Approximate values from a learned model for materials that may not exist

Ag3AlNi4Hf2 in P-4m2 by ML-DFT-r2SCAN => formation energy -0.21 eV/atom
Y2O2GeN2 in P6_3/mmc, (10-10) slab, from the bulk band edges by ML-DFT-r2SCAN => ionization potential 5.10 eV
BaGd2CuO5 in Immm by ML-DFT-r2SCAN => electronic permittivity 5.05
Hg0.3125Mg0.6875Se0.1875Te0.8125/Hg0.375Mg0.625Te heterojunction on a (110) CdS substrate by ML-HSE06 + SOC (remark: this method failed a lab check) => electron barrier from the first layer into the second -0.01 eV
SnSiO3 in P2_1/c by ML-r²SCAN+rVV10 => electron effective mass 0.98 m_e
RaSi4Bi4O17 in P-31m by ML-r²SCAN+U => bulk modulus 116 GPa
Ta in Im-3m, Zr at infinite dilution by ML-DFT-r2SCAN => heat of solution from its element 0.67 eV
SnTi2HfO7 in Cm, (010) slab by ML-DFT-r2SCAN => surface energy 0.91 J/m2
TaSi2(0001)/TiAl(101) interface by ML-r²SCAN+rVV10 (remark: this method failed a lab check) => work of separation 4.12 J/m²
Rh2BaAsP in I4mm by ML-DFT-r2SCAN => plasma frequency 3.93 eV
Na in Mo at 900 K by ML-DFT-r2SCAN => free energy of segregation to grain boundaries -1.12 eV
ScAgCs2F6 in Fm-3m, interstitial fluorine, in the growth that favours it most by ML-r²SCAN with HSE06 band edges (remark: further charges may be stable) => formation energy with Fermi level in mid gap -0.23 eV